- Ga2AsP(112) [zincblende (110)]/Cu2O(110) junction: ML-r²SCAN+rVV10 with HSE06 band edges valence-band edge of Ga2AsP above that of Cu2O 0.26 eV
- amorphous Y0.57Zr0.43O1.715: ML-r²SCAN+rVV10 (remark: a learned potential made the glass) density 5.30 g/cm³
- tetragonal Cd2GeSe4 (I-42m): ML-r²SCAN, quasi-harmonic to first order αV/3 at 300 K (r2SCAN) 8.7 ppm/°C
- orthorhombic Ni2Pd4NbSi5 (Pmn21): ML-r2SCAN meta-GGA B0 182 GPa
- Cu2ZnO2 (I-42m): ML-HSE06 hybrid DFT ion-clamped dielectric constant 5.13
- tetragonal Ga2Te5 (digallium pentatelluride) (I4/m), P interstitial (P_{i}), Δμ at the growth limit of lowest defect ΔHf: ML-r²SCAN+rVV10 with HSE06 band edges (remark: further charges may be stable) formation energy with the Fermi level at midgap 1.90 eV
- tetragonal Re6O (P42/mnm), (001)-oriented surface: ML-r2SCAN meta-GGA surface energy σ 1.37 J/m2
- Ge in W at 700 K: ML-r2SCAN meta-GGA ΔG_seg (bulk → GB) -1.50 eV
- tetragonal ZnSiP2 (zinc silicon phosphide) (I-42d): ML-r2SCAN meta-GGA Tr(κL)/3 of the isotopically pure material at 300 K (BTE, r2SCAN functional) 30.2 W/m·K
- trigonal SrLi2SiBi6O13 (P3121): ML-r²SCAN and HSE06 ion-clamped dielectric constant 4.43
- tetragonal Y4Al3S8 (I4/mmm), neutral vacancy on the Al sublattice (V_{Al}), Al-rich limit: ML-r2SCAN meta-GGA E_form -0.73 eV
- tetragonal EuTiO3 (europium titanate) (I4/m), vacancy on the O sublattice (V_{O}): ML-r²SCAN with HSE06 band edges (remark: further charges may be stable) (0/−) CTL above the VBM 1.20 eV
- monoclinic Ca2HfS4 (C2/m): ML-r²SCAN and r²SCAN+rVV10 ion-clamped dielectric constant 5.42
- triclinic MgZr2Ti2N4 (P-1): ML-r2SCAN meta-GGA ρ(300 K) 55 micro-ohm cm
- SrCaAg2As2 (P-3m1), As on Ca's site: ML-HSE06 hybrid DFT (remark: further charges may be stable) (+/0) CTL above the VBM 0.02 eV
- tetragonal Cu2BeO2 (I41/acd): ML-HSE06 hybrid DFT ion-clamped dielectric constant 4.68
- orthorhombic Ce2ZrSe5 (Pnma): ML-r2SCAN meta-GGA predicted band gap Eg 0.38 eV
- YVO4 (Cm): ML-r²SCAN+U formation energy -3.16 eV per atom
- trigonal Zn2GaFe9Pt38Rh3 (P-3m1), (11-20)-oriented surface: ML-r2SCAN meta-GGA work function Φ 5.09 eV
- ZrO2/CoPd interface: ML-r2SCAN meta-GGA (remark: a learned potential made the glass) work of adhesion Wad for rigid separation 1.35 J/m2
- Ba3ZrHgRu2O11 (P-1), (2-10) surface, from the bulk band edges: ML-HSE06 hybrid DFT ionization energy 6.21 eV
- rhombohedral Sn3GeO4 (R3m), at T = 300 K: ML-r²SCAN+rVV10 lattice thermal conductivity without isotope scattering 3.4 W/m·K
- CaB2O4(001) grown on SrTiO3(100): ML-r²SCAN+rVV10 (remark: this method failed a lab check) work per unit area to separate the interface into two free surfaces 0.92 J/m2
- BeO(11-20)/La2SiO5(10-1) junction: ML-r²SCAN+rVV10 with HSE06 band edges valence-band edge of BeO above that of La2SiO5 -0.72 eV